crystal; theory; remark; electron barrier from the first layer into the second [eV]
AlP/In0.625Al0.375P0.6875Sb0.3125 heterostructure, coherently strained to (001)-oriented In0.5Ga0.5As; ML-HSE06 + SOC; this method failed a lab check; 0.55
Al0.8125Ga0.1875As0.4375P0.5625/GaAs1−xPx (x = 0.6875) heterostructure, coherently strained to (001)-oriented AlAs0.8125P0.1875; ML-HSE06 + SOC; this method failed a lab check; 0.26
In0.25Ga0.75As0.625P0.375/GaP1−xSbx (x = 0.5625) heterostructure, coherently strained to (001)-oriented In0.6875Ga0.3125P; ML-HSE06 + SOC; this method failed a lab check; 0.47
In0.3125Ga0.6875As0.25Sb0.75/AlAs1−xSbx (x = 0.0625) heterostructure, coherently strained to (001)-oriented GaSb; ML-HSE06 + SOC; this method failed a lab check; 0.24
In0.375Al0.625P0.9375Sb0.0625/InxAl1−xP (x = 0.5625) heterostructure, coherently strained to (110)-oriented GaAs; ML-HSE06 + SOC; this method failed a lab check; 0.08
GaAs1−xPx (x = 0.0625)/In0.0625Al0.9375As0.9375Sb0.0625 heterostructure, coherently strained to (001)-oriented GaSb; ML-HSE06 + SOC; this method failed a lab check; 0.64
ZnSe1−xTex (x = 0.1875)/GaSb heterostructure, coherently strained to (001)-oriented GaAs; ML-HSE06 + SOC; this method failed a lab check; 0.02
GaSb/Hg0.25Zn0.1875Mg0.5625S heterostructure, coherently strained to (001)-oriented InAs; ML-HSE06 + SOC; this method failed a lab check; -0.39
In0.25Ga0.75As/Al0.6875Ga0.3125As on InP(001); ML-HSE06 + SOC; this method failed a lab check; 0.66
AlAs0.625Sb0.375/Al0.0625Ga0.9375As0.0625Sb0.9375 on In0.1875Ga0.8125As(001); ML-HSE06 + SOC; this method failed a lab check; 0.14
GaAs0.3125P0.5Sb0.1875/HgxZn1−xS (x = 0.125) heterostructure, coherently strained to (110)-oriented Zn0.9375Mg0.0625S; ML-HSE06 + SOC; this method failed a lab check; 0.05
InAs/Al0.1875Ga0.8125As0.0625Sb0.9375 heterostructure, coherently strained to (110)-oriented InP; ML-HSE06 + SOC; this method failed a lab check; 0.84
AlxGa1−xAs (x = 0.9375)/Al0.6875Ga0.3125As0.875P0.125 heterostructure, coherently strained to (001)-oriented GaAs; ML-HSE06 + SOC; this method failed a lab check; 0.08
Hg0.25Zn0.75Se0.625Te0.375/In0.875Al0.125As0.9375Sb0.0625 heterostructure, coherently strained to (110)-oriented In0.125Ga0.875Sb; ML-HSE06 + SOC; this method failed a lab check; -0.27
InxGa1−xAs (x = 0.375)/InP heterostructure, coherently strained to (001)-oriented GaAs; ML-HSE06 + SOC; this method failed a lab check; 0.18
AlAs/Al0.8125Ga0.1875P0.25Sb0.75 heterostructure, coherently strained to (110)-oriented InP; ML-HSE06 + SOC; this method failed a lab check; 0.07
In0.4375Al0.1875Ga0.375As0.625P0.375/AlP1−xSbx (x = 0.375) heterostructure, coherently strained to (110)-oriented Ge; ML-HSE06 + SOC; this method failed a lab check; -0.16
InxAl1−xP (x = 0.5625)/GaP1−xSbx (x = 0.5) heterostructure, coherently strained to (110)-oriented InP; ML-HSE06 + SOC; this method failed a lab check; -0.03
AlP/GaAs1−xPx (x = 0.3125) heterostructure, coherently strained to (001)-oriented GaAs; ML-HSE06 + SOC; this method failed a lab check; 0.50
Ge/Si1−xGex (x = 0.15625) heterostructure, coherently strained to (001)-oriented GaP; ML-HSE06 + SOC; this method failed a lab check; -0.35
InP/In0.5625Al0.3125Ga0.125As heterostructure, coherently strained to (001)-oriented GaAs; ML-HSE06 + SOC; this method failed a lab check; 0.05
Ge0.96875Sn0.03125/Si0.71875Ge0.25Sn0.03125 on Si0.21875Ge0.78125(001); ML-HSE06 + SOC; this method failed a lab check; -0.43
In0.4375Al0.1875Ga0.375P/HgxZn1−xSe (x = 0.0625) heterostructure, coherently strained to (001)-oriented GaAs; ML-HSE06 + SOC; this method failed a lab check; -0.35
CdS0.0625Se0.3125Te0.625/Hg0.625Zn0.375S0.1875Se0.625Te0.1875 heterostructure, coherently strained to (001)-oriented Zn0.625Cd0.375Te; ML-HSE06 + SOC; this method failed a lab check; -0.80
In0.0625Al0.625Ga0.3125As0.9375P0.0625/AlP on InP(110); ML-HSE06 + SOC; this method failed a lab check; -0.32
In0.625Ga0.375As0.5625P0.4375/Al0.5625Ga0.4375As0.4375Sb0.5625 heterostructure, coherently strained to (110)-oriented GaSb; ML-HSE06 + SOC; this method failed a lab check; 0.91
ZnS1−xSex (x = 0.3125)/In0.3125Al0.5Ga0.1875As0.25P0.75 heterostructure, coherently strained to (001)-oriented AlP; ML-HSE06 + SOC; this method failed a lab check; -0.20
GaAs1−xSbx (x = 0.5)/InAs1−xPx (x = 0.8125) heterostructure, coherently strained to (001)-oriented InP; ML-HSE06 + SOC; this method failed a lab check; -0.24
InAs/In0.5625Al0.4375As0.1875Sb0.8125 heterostructure, coherently strained to (001)-oriented AlAs0.1875Sb0.8125; ML-HSE06 + SOC; this method failed a lab check; 1.07
Zn0.625Mg0.375S0.6875Te0.3125/Zn0.75Cd0.25Se0.9375Te0.0625 on GaAs(110); ML-HSE06 + SOC; this method failed a lab check; -0.40
InxAl1−xAs (x = 0.25)/Al0.5Ga0.5As0.75Sb0.25 heterostructure, coherently strained to (001)-oriented GaAs; ML-HSE06 + SOC; this method failed a lab check; 0.14
InxGa1−xAs (x = 0.75)/Al0.375Ga0.625As0.875P0.125 heterostructure, coherently strained to (001)-oriented GaSb; ML-HSE06 + SOC; this method failed a lab check; 0.58